Task: estimate the ML-DFT (r2SCAN) result for a (1 0 1) slab of LaCeMg8Ge2 (#12).
Answer: work function 3.45 eV

Q: What does ML-DFT (r2SCAN) give for a (1 0 0) slab of Cr3Ge (#223)?
A: The work function is 4.11 eV.